We used a machine-learned model to estimate what the named method would give for every value below; these are not calculations or measurements. Some random noise has been added.

The predicted incremental interstitial binding energy for silicon containing one Al atom in an interstitial position attached to a monovacancy with two Al substituted in its first shell (remark: all defects neutral), using ML-estimated HSE06, is 3.6 eV.
For the pair binding energy (energy of the isolated neutral defects minus that of the neutral pair) for the Ru-on-Ge substitution immediately neighbouring Sr occupying one Ge site in SiGe, ordered as zinc blende (the real alloy is random), the ML-estimated HSE06 value is 1.2 eV.
Applied to Sb at a site normally held by Si at an interface site in the Zn/Si(111) stack (remark: an idealized interface), ML-estimated r2SCAN gives the bulk-to-interface transfer energy (dopant energy at the best interface site minus that in the semiconductor) as -1.0 eV.
The ML-estimated HSE06 prediction for the trap binding energy (last interstitial only, all species neutral, positive if trapped) of a vacancy decorated with two Sn on adjacent substitutional sites in silicon with interstitial Fe attached is about 2.3 eV.
If ML-estimated HSE06 is used for the Sn monovacancy with W on the Sn sublattice as its nearest neighbour in SnO (P4/nmm), the resulting neutral-state binding energy is about 1.3 eV.
ML-estimated HSE06 | the nearest-neighbour pair of the Se_Si substitutional defect and one As atom in place of a host Si atom in Si (Fd-3m) | complex binding energy (sum of the two neutral formation energies minus that of the neutral pair) | 0.49 eV
We consider the Rh(111)/olivine-type BeAl2O4(100) interface with N at a dose of 4.1e14 cm^-2 (remark: not checked against measurements), for which the ML-estimated r2SCAN work of adhesion (energy per area to part the interface into relaxed surfaces, leaving the impurity where the energy is lower) is 1.2 J/m².
The segregation energy (negative when the best interface site is more stable than a site inside the semiconductor) that ML-estimated r2SCAN assigns to the Ru (hcp)/Si(111) heterointerface hosting an interstitial W atom (remark: an idealized interface) is -1.9 eV.
Method: ML-estimated r2SCAN+rVV10; property: work of separation (relaxed separated slabs minus the joined interface, per unit area, with the impurity on its preferred side); structure: the Au(111)/Mo-ended rhombohedral MoB2-type MoB2(0001) junction incorporating 1.8e14 atoms/cm² of S (remark: this method has passed no lab check, and failed one on pairs that react); value: 3.16 J/m2.
We consider the NbPtSi/Si(001) interface with interstitial Zn (remark: an idealized interface), for which the ML-estimated r2SCAN segregation energy (dopant energy at the best interface site minus that inside the semiconductor) is -1.78 eV.
The ML-estimated HSE06 defect-pair binding energy for Y at a site normally held by Ge and Cr on the Si sublattice in adjacent positions in the SiGe (F-43m) lattice (remark: all defects neutral) is 2.46 eV.
